1. AsBBe2SSe (Pmm2, #25): ML-r2SCAN meta-GGA hole mass 0.36 m_e
2. Na2LiAlSb2 (Ibam): ML-r²SCAN+rVV10 hole mass 0.57 m_e
3. C7H2ClF3O2 (P21/c): ML-r²SCAN+rVV10 hole mass 6.8 m_e
4. CuHgO4Pt (Imma, #74): ML-r2SCAN meta-GGA hole mass 3.14 m_e
5. C12H19O4P (P21, #4): ML-r²SCAN+rVV10 hole mass 12.2 m_e
6. BaFeGaO4 (Cmc21, #36): ML-r2SCAN meta-GGA hole mass 10.9 m_e
7. Ga2MnMoO6 (C2/c, #15): ML-r²SCAN+U hole mass 6.9 m_e
8. AlCuGeS4 (I-4, #82): ML-r2SCAN meta-GGA hole mass 2.06 m_e
9. NbP2S6 (P1, #1): ML-r²SCAN+rVV10 hole mass 4.1 m_e
10. Cs2SI6 (Fm-3m): ML-r²SCAN+rVV10 hole mass 1.05 m_e
11. K4O12SrU3 (P-4m2, #115): ML-r2SCAN meta-GGA hole mass 2.60 m_e
12. Nb2O7Si (P-1, #2): ML-r²SCAN+rVV10 hole mass 4.6 m_e